ML estimates for possibly hypothetical materials.

Formula; Space group; Case; Method; Formation energy [eV]
Hf₄Co₆Ni₃Ge₉; No. 146; V_Co× defect, Co-rich; ML-DFT (r2SCAN); 0.31
Ba₄AgHgSnSb; No. 123; V_Ag× defect, Ag-rich; ML-DFT (r2SCAN); 0.16
Nb17PaN30; Amm2; neutral N vacancy, N-rich; ML-DFT (r2SCAN); 0.04
BaPtTe; I41md; neutral Ba vacancy, Ba-rich; ML-DFT (r2SCAN); 4.34
TlPbPO₄; No. 11; V_O× defect, O-rich; ML-DFT (r2SCAN); 4.20
CaRh2As2; I4/mmm; neutral Ca vacancy, Ca-rich; ML-DFT (r2SCAN); 2.44
C15 Laves phase BaPt₂; -; V_Ba× defect, Ba-rich; ML-DFT (r2SCAN); 1.76
C5H4; I-42m; neutral H vacancy, H-rich; ML-DFT (r2SCAN); 2.02
CuSr₃O₆; No. 166; V_O× defect, O-rich; ML-DFT (r2SCAN); -0.16
Ta₂CAs; No. 194; V_C× defect, C-rich; ML-DFT (r2SCAN); 1.84
Sc₃ZnC; No. 221; V_Sc× defect, Sc-rich; ML-DFT (r2SCAN); 3.33
Sc₅Ge₂Te₂; No. 64; V_Te× defect, Te-rich; ML-DFT (r2SCAN); 3.98
Ba₅Ga₄Te₄S₇; No. 44; V_S× defect, S-rich; ML-r²SCAN+rVV10; 2.50
Y₂Zn₃FeAu₆; No. 66; V_Au× defect, Au-rich; ML-DFT (r2SCAN); 1.04
Nb₄Co₅Si₅GeAs₉; No. 35; V_Co× defect, Co-rich; ML-DFT (r2SCAN); 1.66
Na₂Pt₂In; No. 164; V_Pt× defect, Pt-rich; ML-DFT (r2SCAN); 0.78